Calculated results with some random noise added

crystal & symmetry & case & method & remark & result \\
\hline
SiC & - & Al(Si) diffusing via V(Si) carrying total charge -1, 3C & approximate HSE06 & The program warned of excitonic_instability at the lowest form or on the highest hop, so an electronic state may not be the lowest; At the highest saddle the closed shell isn't the lowest electronic state; If the spin changes on the way, to 2 unpaired electrons, the barrier in r2SCAN could be as low as 4.79 eV; If the spin changes on the way, to 2 unpaired electrons, the barrier in HSE06 could be as low as 5.42 eV & kinetic barrier to long-range diffusion (in all three dimensions) 6.87 eV \\
hafnon, HfSiO4 & - & first-neighbour pair formed by F at a site normally held by O and a single Hf vacancy & approximate HSE06 & the host may rearrange around F_O–v_Hf(+1) & +1/-1 level, VBM-referenced 1.65 eV \\
Hf0.5Zr0.5O2 in hafnia's polar orthorhombic form, with Hf and Zr in alternate (001) planes & - & nearest-neighbor pair of an extra, interstitial H atom and Sr in place of one Hf atom & approximate HSE06 & - & defect-pair binding energy for Sr_Hf(-2) + H_i(-1) → Sr_Hf–H_i(-3) 0.7 eV \\
MoS2 & P63/mmc & migration of interstitial Zn, bulk 2H, charge 0 & approximate HSE06 & - & migration enthalpy (within the (0 0 1) plane) 1.28 eV \\
crystalline InGaZnO4, with Ga and Zn ordered in rows & - & F_i carrying total charge -1 & approximate r2SCAN & - & migration energy (along [0 1 0]) 1.06 eV \\
silicon & - & Al_Si substitutional defect directly beside the Se_Si substitutional defect & approximate HSE06 & at or just beyond a band edge in HSE06 & energy of the 0/-1 transition above the valence band top 1.42 eV \\
wurtzite GaN & - & complex of an In atom occupying a Ga site and substitutional Li on the Ga sublattice & approximate HSE06 & - & complex binding energy, In_Ga(0) + Li_Ga(-1) → In_Ga–Li_Ga(-1) 0.12 eV \\
baddeleyite-type HfO2 & - & Al-on-Hf substitution adjacent to the Ti_Hf substitutional defect & approximate HSE06 & - & binding energy (attraction positive) for Al_Hf(-1) + Ti_Hf(0) → Al_Hf–Ti_Hf(-1) 0.64 eV \\
rutile TiO2 & P42/mnm & aluminum replacing a titanium atom & approximate HSE06 & sensitive to the host's soft mode & transition level above valence band (+1/0) 0.34 eV \\
ZrO2 & P21/c & In in interstitial configuration carrying total charge +1, monoclinic & approximate r2SCAN & - & kinetic barrier to long-range diffusion (within the (1 0 0) plane) 2.16 eV \\
zinc-blende GaP & F-43m & interstitial H and O substituting for P side by side & approximate HSE06 & - & neutral binding energy 2.68 eV \\
C & Fd-3m & nearest-neighbour pair of Ge occupying one C site and a single H interstitial & approximate HSE06 & - & Fermi-level-dependent binding energy at the valence band's top 0.24 eV \\
alpha-Al2O3 & R-3c & complex of a C_O substitution and F replacing an O atom & approximate HSE06 & - & +1/0 level, VBM-referenced 2.66 eV \\
fluorite CaF2 & - & nearest-neighbour configuration of one Na atom in place of a host Ca atom and O at a site normally held by F & approximate HSE06 & - & binding energy of the -1 complex -0.12 eV \\
α-quartz SiO2 & - & Mg at a Si site paired with interstitial H & approximate HSE06 & the host may rearrange around Mg_Si–H_i(+2); the host may rearrange around Mg_Si(+1); a lower state of Mg_Si(+1) may be missing & binding energy (positive if they attract) (Mg_Si(+1) + H_i(+1) → Mg_Si–H_i(+2)) 1.39 eV \\
zinc-blende GaAs & F-43m & In occupying one Ga site directly beside Te occupying one As site & approximate HSE06 & - & binding energy, neutral complex from neutral partners -0.1 eV \\
sinoite (Si2N2O) & - & 1NN complex of substitutional O on the N site with substitutional F on the O site & approximate HSE06 & - & transition level above valence band (0/-2) 5.74 eV \\
MgO & Fm-3m & single Ti atom replacing Mg with Na at a site normally held by Mg as its nearest neighbour & approximate HSE06 & - & association energy for Na_Mg(-1) + Ti_Mg(0) → Na_Mg–Ti_Mg(-1) 0.11 eV \\
rock-salt ZrN & - & Zr-site Al with an adjacent Zr vacancy & approximate r2SCAN & The lowest form has the vacancy as far from the guest as the definition allows, so they may repel, and be kept together only by the definition & activation energy for migration (in all three dimensions) 4.03 eV \\
wurtzite AlN & P63mc & complex of Li in place of one Al atom and a H atom at an interstitial site & approximate HSE06 & - & charge transition level (0/-1) below the conduction band minimum 4.15 eV \\
α-quartz GeO2 & - & N_O-V_O complex & approximate HSE06 & N_O–v_O(0) has rearranged away from the named sites & fixed-charge binding energy for N_O(0) + v_O(0) → N_O–v_O(0) 1.38 eV \\
zinc-blende InP & F-43m & C on P's site next to Sn on In's site & approximate HSE06 & - & Fermi-level-dependent binding energy at the valence band's top 0.4 eV \\
monoclinic Ga2O3 & - & Cl-on-O substitution immediately neighbouring interstitial H & approximate HSE06 & - & neutral complex dissociation energy -0.67 eV \\
c-BN & - & Be on B's site next to Be on B's site & approximate HSE06 & a level of Be_B–Be_B(0) may be missing & ε(0/-1) − E_V 0.02 eV \\